At the ML-DFT-r2SCAN level, a pair of Si_O and O_Si antisite defects in rhombohedral Fe5O4Si in R-3m, no. 166 (charge: 0) shows a ΔE for site exchange of a nearby atom pair of 4.21 eV.

At the ML-DFT-HSE06 level, orthorhombic Ca2O3Sr in Immm, no. 71 shows a high-frequency dielectric constant ε∞ of 3.35.

At the ML-r2SCAN+rVV10 with HSE06 band edges level, Fm-3m LaN(100) on Fm-3m LiF(100) shows a valence band lineup (LaN measured from LiF) of 5.75 eV.

At the ML-DFT-r2SCAN level, triclinic Li2MgO8W2 in P-1, no. 2 shows an electron effective mass of 5.2 m_0.

At the ML-r2SCAN+rVV10 with HSE06 band edges level, the Pnma GeSe (100)/F-43m ErAuSn (110) interface (remark: 4f levels left out) shows a valence band lineup (GeSe measured from ErAuSn) of -0.93 eV.

According to ML-DFT-r2SCAN, HfO2 with a largely disordered W3Lu overlayer (remark: a learned potential made the glass) has an ideal work of separation with unrelaxed surfaces of 4.03 J m⁻².

At the ML-DFT-HSE06 level, F on Se's site in Cu2GaAlSe4 in I-42m (remark: further charges may be stable) shows a trap level Et − Ev (+/0) of 0.88 eV.

At the ML-r2SCAN+U and HSE06 level, triclinic O7V2Y2 in P-1, no. 2 shows a static k value of 14.9.

At the ML-DFT-HSE06 level, La2MgSiN4 in P3121 shows an estimated energy band gap of 3.10 eV.

According to ML-r2SCAN+U, Fr3TlCo3Pb2F15 in Cmm2 has a hole effective mass mh* of 13.9 m_0.

According to ML-DFT-HSE06, a Sc-on-Al antisite in rhombohedral AlGa2S6Sc in R-3m, no. 166 (remark: further charges may be stable) has a trap level Et − Ev (+/0) of 0.01 eV.

According to ML-DFT-r2SCAN, the (3-1-21) surface of Be3(VO4)2 in R3 has a surface formation energy of 0.80 J m⁻².